Approximate values from a learned model for possibly hypothetical materials

Within ML-HSE06 + spin-orbit coupling, the Zn₀.₀₆₂₅Cd₀.₉₃₇₅Se₀.₉₃₇₅Te₀.₀₆₂₅/In₀.₂₅Al₀.₇₅As₀.₆₂₅Sb₀.₃₇₅ interface, (001) orientation, at the in-plane lattice constant of InP (remark: this method failed a lab check) is found to have a barrier height for holes going from the first layer to the second layer of -0.8 eV.

the AlGaSb (Al content 81.25%)/In₀.₃₁₂₅Al₀.₆₈₇₅As₀.₇₅Sb₀.₂₅ interface, (001) orientation, at the in-plane lattice constant of InAs was studied in ML-HSE06 + spin-orbit coupling (remark: this method failed a lab check), where its barrier height for holes going from the first layer to the second layer equals 0.3 eV.

Within ML-HSE06 + spin-orbit coupling, the In₀.₃₇₅Al₀.₃₇₅Ga₀.₂₅As/AlGaAs (Al content 93.75%) interface, (001) orientation, at the in-plane lattice constant of InAs₀.₅P₀.₅ (remark: this method failed a lab check) is found to have a barrier height for holes going from the first layer to the second layer of 0.2 eV.

Within ML-HSE06 + spin-orbit coupling, the In₀.₀₆₂₅Al₀.₆₂₅Ga₀.₃₁₂₅As/ZnMgSe (Zn content 56.25%) interface, (001) orientation, at the in-plane lattice constant of Al₀.₉₃₇₅Ga₀.₀₆₂₅As (remark: this method failed a lab check) is found to have a barrier height for holes going from the first layer to the second layer of 1.0 eV.

the InGaAs (In content 50%)/InAlP (In content 68.75%) interface, (001) orientation, at the in-plane lattice constant of InP was studied in ML-HSE06 + spin-orbit coupling (remark: this method failed a lab check), where its barrier height for holes going from the first layer to the second layer equals 0.5 eV.

Within ML-HSE06 + spin-orbit coupling, the In₀.₆₂₅Ga₀.₃₇₅As₀.₈₇₅Sb₀.₁₂₅/InAsP (P content 56.25%) interface, (110) orientation, at the in-plane lattice constant of Al₀.₁₂₅Ga₀.₈₇₅Sb (remark: this method failed a lab check) is found to have a barrier height for holes going from the first layer to the second layer of 0.3 eV.

Within ML-HSE06 + spin-orbit coupling, ZnS/MgSe0.6875Te0.3125 on GaAs(110) (remark: this method failed a lab check) is found to have a barrier height for holes going from the first layer to the second layer of -0.7 eV.

Within ML-HSE06 + spin-orbit coupling, the SiGe (Ge content 87.5%)/In₀.₁₂₅Ga₀.₈₇₅As₀.₅₆₂₅P₀.₄₃₇₅ interface, (110) orientation, at the in-plane lattice constant of Si₀.₂₅Ge₀.₇₅ (remark: this method failed a lab check) is found to have a barrier height for holes going from the first layer to the second layer of 0.7 eV.

the InAlAs (In content 56.25%)/In₀.₆₈₇₅Al₀.₂₅Ga₀.₀₆₂₅As₀.₉₃₇₅P₀.₀₆₂₅ interface, (001) orientation, at the in-plane lattice constant of GaAs was studied in ML-HSE06 + spin-orbit coupling (remark: this method failed a lab check), where its barrier height for holes going from the first layer to the second layer equals -0.1 eV.

In0.5Ga0.5As0.3125Sb0.6875/Al0.4375Ga0.5625Sb on InAs(001) was studied in ML-HSE06 + spin-orbit coupling (remark: this method failed a lab check), where its barrier height for holes going from the first layer to the second layer equals 0.1 eV.

ZnTe/Hg0.5Cd0.5Se on Hg0.6875Zn0.3125Se(001) was studied in ML-HSE06 + spin-orbit coupling (remark: this method failed a lab check), where its barrier height for holes going from the first layer to the second layer equals 0.4 eV.

Within ML-HSE06 + spin-orbit coupling, AlAs/GaP on Ge(110) (remark: this method failed a lab check) is found to have a barrier height for holes going from the first layer to the second layer of -0.2 eV.

Within ML-HSE06 + spin-orbit coupling, In0.8125Ga0.1875As0.6875P0.3125/In0.0625Ga0.9375As on In0.1875Ga0.8125As(001) (remark: this method failed a lab check) is found to have a barrier height for holes going from the first layer to the second layer of 0.0 eV.

Within ML-HSE06 + spin-orbit coupling, the GeSn (Sn content 12.5%)/SiGe (Ge content 37.5%) interface, (110) orientation, at the in-plane lattice constant of ZnS₀.₇₅Te₀.₂₅ (remark: this method failed a lab check) is found to have a barrier height for holes going from the first layer to the second layer of 0.8 eV.

the MgSSe (Se content 62.5%)/Hg₀.₃₁₂₅Mg₀.₆₈₇₅S₀.₅Se₀.₅ interface, (110) orientation, at the in-plane lattice constant of InP was studied in ML-HSE06 + spin-orbit coupling (remark: this method failed a lab check), where its barrier height for holes going from the first layer to the second layer equals -0.5 eV.

GaAs0.75Sb0.25/In0.5625Al0.4375As on GaAs(110) was studied in ML-HSE06 + spin-orbit coupling (remark: this method failed a lab check), where its barrier height for holes going from the first layer to the second layer equals 0.4 eV.

Within ML-HSE06 + spin-orbit coupling, the In₀.₃₁₂₅Al₀.₆₈₇₅As₀.₆₈₇₅Sb₀.₃₁₂₅/CdMgS (Cd content 87.5%) interface, (001) orientation, at the in-plane lattice constant of InP₀.₉₃₇₅Sb₀.₀₆₂₅ (remark: this method failed a lab check) is found to have a barrier height for holes going from the first layer to the second layer of 1.5 eV.

the ZnTe/In₀.₇₅Al₀.₂₅As₀.₉₃₇₅Sb₀.₀₆₂₅ interface, (001) orientation, at the in-plane lattice constant of GaSb was studied in ML-HSE06 + spin-orbit coupling (remark: this method failed a lab check), where its barrier height for holes going from the first layer to the second layer equals -0.1 eV.

Ge/Si0.78125Ge0.21875 on Si(110) was studied in ML-HSE06 + spin-orbit coupling (remark: this method failed a lab check), where its barrier height for holes going from the first layer to the second layer equals 0.9 eV.

In0.0625Al0.9375Sb/In0.3125Al0.6875Sb on InP(110) was studied in ML-HSE06 + spin-orbit coupling (remark: this method failed a lab check), where its barrier height for holes going from the first layer to the second layer equals -0.2 eV.

In0.125Al0.3125Ga0.5625As/In0.4375Al0.125Ga0.4375As0.9375P0.0625 on GaAs(110) was studied in ML-HSE06 + spin-orbit coupling (remark: this method failed a lab check), where its barrier height for holes going from the first layer to the second layer equals -0.2 eV.

Within ML-HSE06 + spin-orbit coupling, the SiGe (Ge content 93.75%)/SiGe (Ge content 18.75%) interface, (001) orientation, at the in-plane lattice constant of Si₀.₂₅Ge₀.₇₅ (remark: this method failed a lab check) is found to have a barrier height for holes going from the first layer to the second layer of 0.5 eV.

the AlGaP (Al content 12.5%)/Al₀.₅Ga₀.₅As₀.₈₇₅P₀.₁₂₅ interface, (001) orientation, at the in-plane lattice constant of GaAs was studied in ML-HSE06 + spin-orbit coupling (remark: this method failed a lab check), where its barrier height for holes going from the first layer to the second layer equals 0.0 eV.

Within ML-HSE06 + spin-orbit coupling, the In₀.₃₇₅Ga₀.₆₂₅As₀.₄₃₇₅P₀.₅₆₂₅/AlGaAs (Al content 25%) interface, (001) orientation, at the in-plane lattice constant of InP (remark: this method failed a lab check) is found to have a barrier height for holes going from the first layer to the second layer of -0.1 eV.